At the ML-r2SCAN+rVV10 level, Ag2CuAsTe4 (I-42m) shows a shear modulus of 12 GPa. At the ML-r2SCAN with HSE06 band edges level, the HfRh/GaN(10-10) metal-semiconductor junction (remark: this method failed a lab check) shows an electron barrier of 0.7 eV. At the ML-r²SCAN level, La3ScPt12 (P4/mmm) shows a plasma frequency of 3.9 eV. At the ML-r2SCAN with hybrid band edges level, amorphous Mg0.8Si0.2O1.2 on InGaAs2 (remark: a learned potential made the glass; this method failed a lab check) shows an electron barrier of 2.9 eV. At the ML-r2SCAN+rVV10 level, amorphous SiO2-MgO-B2O3 (molar ratio 49.2:43.9:7) (remark: a learned potential made the glass) shows a formation energy of -2.9 eV/atom. At the ML-r2SCAN+U level, Li2FeS(P2O7)2 (P1, No. 1) shows a shear modulus of 30 GPa. According to an ML model of the study of a defect (r2SCAN, against HSE06's band edges), interstitial H in TiO2 (I41/amd) (remark: further charges may be stable) has a defect's formation energy in mid-gap, under the growth that favours it of -0.5 eV. At the ML-PBE0 level, Zn3Hf2O7 (Ccce, No. 68) shows an estimated band gap of 5.1 eV.